## Sc2Ga3Ge3 [Pmmm]
ML-r²SCAN results
bulk modulus B: 83 GPa

## Li2PmAlO4 (lithium promethium aluminum oxide) [I-42m, No. 121]
ML-LDA results
bulk modulus B: 134 GPa

## InGaCoNi5 [I4/mmm]
ML-r²SCAN results
bulk modulus B: 177 GPa

## RbSc15Ge6Po12 [P-31m, No. 162]
ML-r²SCAN results
bulk modulus B: 31.7 GPa